Machine-learning estimates, not calculations

{"compound": "film of nickel (001) on Zr-terminated zirconium diboride (0001)", "method": "ML-r2SCAN+rVV10", "remark": "this method has passed no lab check, and failed one on pairs that react", "work of separation [J/m2]": 5.08}
{"compound": "film of rhodium (001) on magnesium fluoride (101)", "method": "ML-r2SCAN+rVV10", "remark": "this method failed a lab check: a work of adhesion's change between two substrates", "work of separation [J/m2]": 0.75}
{"compound": "P6/mmm SrPd5(10-10) on Pnma Cr3C2(001)", "method": "ML-r2SCAN+rVV10", "work of separation [J/m2]": 4.01}
{"compound": "CoSn (0001) (P6/mmm)/thorium silicate (110) (I4_1/amd) stack", "method": "ML-r2SCAN+rVV10", "remark": "this method failed a lab check: work of separation", "work of separation [J/m2]": 0.98}
{"compound": "gold (100) (Fm-3m)/nickel(II) sulfide (02-21) (R3m) stack", "method": "ML-r2SCAN+rVV10", "work of separation [J/m2]": 1.41}
{"compound": "lanthanum oxyfluoride (101) (P4/nmm)/Ba2ZnBi2 (110) (Ibam) stack", "method": "ML-r2SCAN+rVV10", "work of separation [J/m2]": 0.36}
{"compound": "FeNi3 (100) (Pm-3m)/Ti2AlN (0001) (P6_3/mmc) stack", "method": "ML-r2SCAN+rVV10", "work of separation [J/m2]": 5.9}
{"compound": "PdHg (110) (P4/mmm)/Ta2Ni (110) (I4/mcm) stack", "method": "ML-r2SCAN+rVV10", "work of separation [J/m2]": 3.57}
{"compound": "Pnnm RuSb2(110) on F-43m ZrCoBi(110)", "method": "ML-r2SCAN+rVV10", "work of separation [J/m2]": 1.87}
{"compound": "Nb3Si2 (110) (P4/mbm)/Co2AlSi2 (0001) (P-3m1) stack", "method": "ML-r2SCAN+rVV10", "work of separation [J/m2]": 4.09}
{"compound": "NbIr (101) (P4/mmm)/vanadium diboride (10-12) (P6/mmm) stack", "method": "ML-r2SCAN+rVV10", "work of separation [J/m2]": 4.57}
{"compound": "film of potassium (110) on yttrium orthoaluminate (010)", "method": "ML-r2SCAN+rVV10", "remark": "this method failed a lab check: a work of adhesion's change between two substrates", "work of separation [J/m2]": 1.48}
{"compound": "chromium aluminum carbide (0001) (P6_3/mmc)/BaAg5 (0001) (P6/mmm) stack", "method": "ML-r2SCAN+rVV10", "work of separation [J/m2]": 3.05}
{"compound": "ditantalum nitride (10-10) (P-31m)/MnIr (112) (P4/mmm) stack", "method": "ML-r2SCAN+rVV10", "work of separation [J/m2]": 4.23}
{"compound": "LaGa2 (0001) (P6/mmm)/copper indium telluride (110) (I-42d) stack", "method": "ML-r2SCAN+rVV10", "remark": "this method failed a lab check: work of separation", "work of separation [J/m2]": 1.82}
{"compound": "SrPd2 (111) (Fd-3m)/palladium monotelluride (0001) (P6_3/mmc) stack", "method": "ML-r2SCAN+rVV10", "work of separation [J/m2]": 1.84}
{"compound": "TiRu (111) (Pm-3m)/Pd3Sn (111) (Pm-3m) stack", "method": "ML-r2SCAN+rVV10", "work of separation [J/m2]": 3.56}
{"compound": "Ni3Ge (111) (Pm-3m)/YNiSb (110) (F-43m) stack", "method": "ML-r2SCAN+rVV10", "remark": "this method failed a lab check: work of separation", "work of separation [J/m2]": 2.68}
{"compound": "titanium disilicide (010) (Fddd)/CaMg2Bi2 (0001) (P-3m1) stack", "method": "ML-r2SCAN+rVV10", "remark": "this method failed a lab check: work of separation", "work of separation [J/m2]": 1.55}
{"compound": "indium nitride (11-20) (P6_3mc)/MgPSe3 (0001) (R-3) stack", "method": "ML-r2SCAN+rVV10", "work of separation [J/m2]": 0.38}
{"compound": "C2/c Ta6S(001) on Cmcm MgTi2O5(001)", "method": "ML-r2SCAN+rVV10", "remark": "this method failed a lab check: work of separation", "work of separation [J/m2]": 3.09}
{"compound": "P63/mmc Zr(10-11) on P63mc ZnS(10-10)", "method": "ML-r2SCAN+rVV10", "remark": "this method failed a lab check: work of separation", "work of separation [J/m2]": 2.12}
{"compound": "NbIr (101) (P4/mmm)/samarium (0001) (P6_3/mmc) stack", "method": "ML-r2SCAN+rVV10", "work of separation [J/m2]": 3.41}
{"compound": "LuMg (110) (Pm-3m)/alumina (100) (C2/m) stack", "method": "ML-r2SCAN+rVV10", "remark": "this method failed a lab check: work of separation", "work of separation [J/m2]": 0.83}
{"compound": "yttrium platinum antimonide (100) (F-43m)/lithium zinc nitride (100) (F-43m) stack", "method": "ML-r2SCAN+rVV10", "work of separation [J/m2]": 1.26}
{"compound": "PaAs2 (001) (P4/nmm)/cadmium sulfide (110) (F-43m) stack", "method": "ML-r2SCAN+rVV10", "remark": "this method failed a lab check: work of separation", "work of separation [J/m2]": 0.99}
{"compound": "Fm-3m Co(111) on Fddd TiGe2(010)", "method": "ML-r2SCAN+rVV10", "work of separation [J/m2]": 3.33}
{"compound": "lanthanum (0001) (P6_3/mmc)/strontium orthovanadate (0001) (R-3m) stack", "method": "ML-r2SCAN+rVV10", "remark": "this method failed a lab check: work of separation", "work of separation [J/m2]": 0.96}
{"compound": "Sr3GeO (100) (Pnma)/cesium hexachloroplumbate(IV) (110) (Fm-3m) stack", "method": "ML-r2SCAN+rVV10", "work of separation [J/m2]": 1.78}
{"compound": "HfSiS (001) (P4/nmm)/dicalcium germanide (001) (Pnma) stack", "method": "ML-r2SCAN+rVV10", "remark": "this method failed a lab check: work of separation", "work of separation [J/m2]": 0.76}
{"compound": "silver pertechnetate (112) (I4_1/a)/cadmium selenide (11-20) (P6_3mc) stack", "method": "ML-r2SCAN+rVV10", "work of separation [J/m2]": 0.68}
{"compound": "R-3m Ba3V2O8(0001) on P4/nmm AgLaOS(001)", "method": "ML-r2SCAN+rVV10", "work of separation [J/m2]": 0.85}